## WMoS4 (R3m, #160), (01-12) face
ML-r²SCAN results
ionisation energy: 5.3 eV